Estimates for ideal, clean interfaces

Sr2TiO4(001) (I4/mmm) with a La(100) (Fm-3m) overlayer | ML-estimated r2SCAN+rVV10 (remark: this method failed a lab check: work of separation) | W_sep 1.61 J/m²
La2Si2O7(011) (P2_1/c) with a BeTe(110) (F-43m) overlayer | ML-estimated r2SCAN+rVV10 | W_sep 0.65 J/m²
Ca(111)/YB2(10−11) interface | ML-estimated r2SCAN+rVV10 (remark: this method has passed no lab check, and failed one on pairs that react) | W_sep 1.65 J/m²
Pnma LaInO3(100) on P-4m2 InGaAs2(100) [zincblende (110)] | ML-estimated r2SCAN+rVV10 | W_sep 1.31 J/m²
Mg2Sn(110) (Fm-3m) with a Ni(100) (Fm-3m) overlayer | ML-estimated r2SCAN+rVV10 (remark: this method failed a lab check: work of separation) | W_sep 2.53 J/m²
LiTa3O8(010) (C2/c) with a Li2ZrF6(10-10) (P-31m) overlayer | ML-estimated r2SCAN+rVV10 | W_sep 1.08 J/m²
MoO2(100) (P4_2/mnm) with a W2C(010) (Pbcn) overlayer | ML-estimated r2SCAN+rVV10 | W_sep 3.49 J/m²
ZrMo2O8(001) (C2/c) with a HfGeTe4(010) (Cmc2_1) overlayer | ML-estimated r2SCAN+rVV10 | W_sep 0.26 J/m²
SrP(10-10) (P-62m) with an YP(100) (Fm-3m) overlayer | ML-estimated r2SCAN+rVV10 (remark: this method failed a lab check: work of separation) | W_sep 1.04 J/m²
Cu3TaS4(110) (P-43m) with an Ir(110) (Fm-3m) overlayer | ML-estimated r2SCAN+rVV10 (remark: this method failed a lab check: work of separation) | W_sep 2.31 J/m²
YGe(001) (Cmcm) with a ThTe(100) (Pm-3m) overlayer | ML-estimated r2SCAN+rVV10 | W_sep 2.26 J/m²
YGa2(0001) (P6/mmm) with a TiN(100) (Fm-3m) overlayer | ML-estimated r2SCAN+rVV10 | W_sep 1.65 J/m²
ZrO2(001) (P4_2/nmc) with a CoAl(110) (Pm-3m) overlayer | ML-estimated r2SCAN+rVV10 (remark: this method failed a lab check: work of separation) | W_sep 1.35 J/m²
P63/mmc Ti2GaN(0001) on P6/mmm ThIr5(0001) | ML-estimated r2SCAN+rVV10 | W_sep 6.67 J/m²
CsPbBr3(010) (Pnma) with a Ru(10-10) (P6_3/mmc) overlayer | ML-estimated r2SCAN+rVV10 (remark: this method failed a lab check: work of separation) | W_sep 1.38 J/m²
In(101) (I4/mmm) with a Zr3Te(101) (I-4) overlayer | ML-estimated r2SCAN+rVV10 | W_sep 2.03 J/m²
SrHg(110) (Pm-3m) with a MoO2(100) (P4_2/mnm) overlayer | ML-estimated r2SCAN+rVV10 | W_sep 1.79 J/m²
Ga4GeO8(001) (C2/m) with a Ti(10-10) (P6_3/mmc) overlayer | ML-estimated r2SCAN+rVV10 (remark: this method failed a lab check: work of separation) | W_sep 4.09 J/m²
GeO2(100) (P4_2/mnm) with an AgGaS2(101) (I-42d) overlayer | ML-estimated r2SCAN+rVV10 | W_sep 0.31 J/m²
ThRh3(110) (Pm-3m) with a Rh(111) (Fm-3m) overlayer | ML-estimated r2SCAN+rVV10 | W_sep 4.24 J/m²
V3B2(100) (P4/mbm) with a NbRh3(111) (Pm-3m) overlayer | ML-estimated r2SCAN+rVV10 | W_sep 5.11 J/m²
InSb(100) (F-43m) with a SiGe(110) (F-43m) overlayer | ML-estimated r2SCAN+rVV10 | W_sep 1.23 J/m²
Bi2O2Se(112) (I4/mmm) with a NbPd3(112) (I4/mmm) overlayer | ML-estimated r2SCAN+rVV10 (remark: this method failed a lab check: work of separation) | W_sep 1.89 J/m²
Ca2Ta2O7(110) (Fd-3m) with a HoHg(110) (Pm-3m) overlayer | ML-estimated r2SCAN+rVV10 (remark: this method failed a lab check: work of separation) | W_sep 1.52 J/m²